Predictions of a model fitted to DFT for materials that may not exist (not calculations)

When Zr4GaTiC2 (P-6m2) is calculated with ML-DFT-r2SCAN, the L* (CIELAB colour) is 73.4.
We ran ML-DFT-r2SCAN on Pd6Cu5As (Immm, No. 71) and found that its L* (CIELAB colour) is 81.6.
When LaCr4MoP14 (F222, No. 22) is calculated with ML-DFT-r2SCAN, the L* (CIELAB colour) is 74.3.
We ran ML-DFT-r2SCAN on Pt2Ni6Rh (C2/m) and found that its L* (CIELAB colour) is 86.6.
When Sc4Pd5Zn (P4/mmm) is calculated with ML-DFT-r2SCAN, the L* (CIELAB colour) is 72.2.
When Ba3Pt8In (R3m, No. 160) is calculated with ML-DFT-r2SCAN, the L* (CIELAB colour) is 78.4.
When Sc3Rh3Sb2Sn (Imm2, No. 44) is calculated with ML-DFT-r2SCAN, the L* (CIELAB colour) is 72.9.
We ran ML-DFT-r2SCAN on CaLa7Mg7Zn12Co7 (P-6, No. 174) and found that its L* (CIELAB colour) is 82.0.